Compound & Symmetry & Case & Functional & Formation energy [eV] \\
\hline
Mn$_5$Rh$_{10}$In$_4$Sb & R$\bar{3}$m, #166 & neutral In vacancy, In-rich & ML-r2SCAN & 2.9 \\
Cr$_5$Sb$_6$ & P$\bar{3}$1c, #163 & neutral Sb vacancy, Sb-rich & ML-r2SCAN & 1.8 \\
PdSn$_4$O$_{10}$ & Pmn2$_1$, #31 & neutral Sn vacancy, Sn-rich & ML-r2SCAN & 11.1 \\
AgGa$_3$TeSe$_4$ & P1, #1 & neutral Ag vacancy, Ag-rich & ML-r2SCAN+rVV10 & 0.9 \\